Surrogate-model predictions

Formula & Method & Interfacial work of separation [J/m²] \\
\hline
Im-3m Li(110) on Fm-3m Pt(111) & ML-estimated r2SCAN+rVV10 & 3.5 \\